Estimates, from a fitted model

Columns: ML-estimated maximum zone-centre phonon frequency [cm⁻¹]; ML-estimated characteristic Debye temperature [K]; ML-estimated coefficient of thermal conductivity [W/(m K)]; ML-estimated formation enthalpy [eV/atom]; ML-estimated atomic volume Ω [Å³]
Ba0.16Ca0.84MoO4 is 894 376 3.31 -2.67 13.71
CoSiTe is 435 432 7.9 -0.29 17.10
Ir0.6Cr0.4O2 is 754 499 19.4 -1.31 10.19
Sr4HfN4 is 622 308 2.16 -1.13 19.50
YHgPb (P63/mmc, No. 194) is 152 179 8.0 -0.50 25.7
Gd0.01Y0.99Ba2Cu3O6.1 is 613 355 3.92 -2.19 14.49
Ge0.9Bi0.1 is 249 266 11.5 0.03 22.1
Fe3Pb4IO8 is 636 230 2.21 -1.37 15.94
Lu0.31Tm0.69VO4 is 905 414 6.2 -3.16 12.95
In0.01Sb0.99 is 149 205 14.4 -0.03 30.4
Al11Hf9 is 421 348 20.8 -0.45 18.34
PrIrGe3 is 274 292 18.4 -0.73 19.33
In0.1Ga0.9As (F-43m, No. 216) is 271 326 12.0 -0.39 23.1
Ba5Ru2O9 is 637 335 2.32 -2.42 16.09
Ag2CaO2 is 490 260 2.07 -1.41 15.08
Pr2Li0.17Pb0.83O4 is 615 297 1.32 -2.98 16.37
CIAs is 1394 128 3.89 0.70 31.1
BaReF9 is 807 212 0.97 -2.72 14.64
AsGa2HoO7 is 973 434 3.34 -2.44 12.22
La1.98B0.02MnNiO6Pb0.1 is 676 402 2.81 -2.79 11.70
NdSeCl (R-3m, No. 166) is 227 236 1.45 -2.39 26.3
Br0.2GdI1.8 (P63/mmc, No. 194) is 175 130 0.83 -1.59 36.5
Fe2Cu6As3O12F9 is 958 366 2.46 -1.61 12.35
CsSi3 (I4/mcm, No. 140) is 550 229 2.19 -0.09 29.5
CrH6C6Se2N4 is 3034 232 2.37 0.04 13.55
Sr0.84Ca0.16IrO3 is 671 356 2.08 -1.91 12.33
Ta0.06Nb0.94F5 is 790 229 1.37 -3.17 14.94
Ba2Fe0.66Ni0.34TeO6 is 752 376 2.58 -2.29 13.77
V0.95W0.05O2 is 795 583 3.28 -2.49 10.29
Ti0.97Gd0.03O2 is 830 688 5.3 -3.29 10.88
RbVOF4 is 1039 221 1.04 -2.87 15.77
Rb6Cu3HgICl12 is 316 147 0.464 -1.55 29.7